At room temperature, SrAlFeNiO5 has an ML-estimated rigidity modulus of 51 GPa.
At room temperature, La0.24Y0.76H3 has an ML-estimated forbidden gap of 2.5 electron-volts.